crystal  symmetry  system  functional  remark  result
Ti4Mn2P  Fd-3m  (100) surface  ML-r²SCAN  -  work function 3.69 eV
NbH2 on Ga2AsSb(110)  -  -  ML-r²SCAN  -  interface energy 1.01 J/m²
monoclinic NaGdMnTiO₆(2 1 0)  Pc, #7  -  ML-r²SCAN  -  surface energy 1.34 J/m²
amorphous 71.8ZrO₂–17.9Nb₂O₅–10.3Y₂O₃ (mol%)  -  -  ML-r2SCAN with HSE06's shift  a learned potential made the glass; this method failed a lab check  estimated Tauc gap 4.46 eV